Surrogate-model predictions

Fm-3m ZrB12(100) on P6/mmm YB2(10-11); estimated r2SCAN+rVV10; work of separation: 3.41 J m-2
rock-salt PaN (100) grown on cubic NaCl (110); estimated r2SCAN+rVV10 (remark: this method failed a lab check: work of separation); work of separation: 0.62 J m-2
cubic LaMg (100) grown on cubic Si (100); estimated r2SCAN+rVV10 (remark: this method failed a lab check: work of separation); work of separation: 3.9 J m-2
bcc Li (111) grown on trigonal TiTe2 (0001); estimated r2SCAN+rVV10; work of separation: 1.48 J m-2
Fm-3m Rh(111) on P63/mmc Ti2InN(0001); estimated r2SCAN+rVV10; work of separation: 6.15 J m-2
Pm-3m NdCd(110) on Pnma SrCaSn(100); estimated r2SCAN+rVV10 (remark: this method failed a lab check: work of separation); work of separation: 1.15 J m-2
cubic La2Hf2O7 (110) grown on cubic CuI (110); estimated r2SCAN+rVV10; work of separation: 0.36 J m-2
tetragonal Hf3Si2 (100) grown on orthorhombic NiSi (001); estimated r2SCAN+rVV10; work of separation: 3.71 J m-2
orthorhombic BaAg2 (112) grown on tetragonal GeO2 (110); estimated r2SCAN+rVV10 (remark: this method failed a lab check: work of separation); work of separation: 1.64 J m-2
hexagonal YCu5 (0001) grown on hexagonal WC (11-20); estimated r2SCAN+rVV10; work of separation: 3.85 J m-2
Cmcm YGe(001) on P-31m SrSb2O6(10-12); estimated r2SCAN+rVV10 (remark: this method failed a lab check: work of separation); work of separation: 2.22 J m-2
FeB-type ZrGe (110) grown on B2 HoRh (110); estimated r2SCAN+rVV10; work of separation: 2.54 J m-2
P42/mnm ZnF2(110) on Fm-3m Cs2SnCl6(100); estimated r2SCAN+rVV10; work of separation: 0.2 J m-2
1T'-MoTe2 (001) grown on orthorhombic SnS (100); estimated r2SCAN+rVV10 (remark: this method failed a lab check: work of separation); work of separation: 0.35 J m-2
hexagonal NiAs (10-10) grown on rhombohedral Bi2Te2S (0001); estimated r2SCAN+rVV10 (remark: this method failed a lab check: work of separation); work of separation: 0.33 J m-2
tetragonal AuI (001) grown on tetragonal Ag2BaGeS4 (001); estimated r2SCAN+rVV10; work of separation: 0.24 J m-2
hexagonal Zr (10-11) grown on fcc Au (111); estimated r2SCAN+rVV10; work of separation: 3.75 J m-2
film of Tl (0001) on B-type pentoxide-type Ta2O5 (110); estimated r2SCAN+rVV10 (remark: this method failed a lab check: a work of adhesion's change between two substrates); work of separation: 0.67 J m-2
cubic VN (100) grown on cubic AuZn (111); estimated r2SCAN+rVV10; work of separation: 1.35 J m-2
P63/mcm Zr5Al3C(10-11) on C2/m TaTe2(20-1); estimated r2SCAN+rVV10; work of separation: 1.62 J m-2
α-Ga (001) grown on α-V3S (110); estimated r2SCAN+rVV10; work of separation: 2.35 J m-2
I4/mmm Y2BiO2(001) on Fd-3m ZrW2(110); estimated r2SCAN+rVV10; work of separation: 3.1 J m-2
monoclinic As2Se3 (010) grown on cubic BaZrO3 (100); estimated r2SCAN+rVV10; work of separation: 0.46 J m-2
orthorhombic Pd3Te2 (010) grown on tetragonal MnPd (101); estimated r2SCAN+rVV10; work of separation: 2.61 J m-2
rhombohedral RbLaO2 (0001) grown on monoclinic BiVO4 (110); estimated r2SCAN+rVV10; work of separation: 0.55 J m-2
Fm-3m Pt(110) on Pnma BaH2(001); estimated r2SCAN+rVV10 (remark: this method failed a lab check: work of separation); work of separation: 2.47 J m-2
R-3m LiPb(01-12) on Pnma ThS2(011); estimated r2SCAN+rVV10 (remark: this method failed a lab check: work of separation); work of separation: 0.75 J m-2
fcc Cu (100) grown on orthorhombic ZnGeN2 (010); estimated r2SCAN+rVV10 (remark: this method failed a lab check: work of separation); work of separation: 2.07 J m-2
monoclinic Pt3Si (10-1) grown on TaN (10-11) [P-62m]; estimated r2SCAN+rVV10; work of separation: 3.07 J m-2
NaCl-type ThGe (100) grown on cubic GaAs (100); estimated r2SCAN+rVV10 (remark: this method failed a lab check: work of separation); work of separation: 1.3 J m-2
Pm-3m KZnF3(100) on P-3m1 SnSe2(0001); estimated r2SCAN+rVV10; work of separation: 0.25 J m-2
monoclinic Ni3Sn4 (001) grown on orthorhombic CaZrO3 (010); estimated r2SCAN+rVV10 (remark: this method failed a lab check: work of separation); work of separation: 1.04 J m-2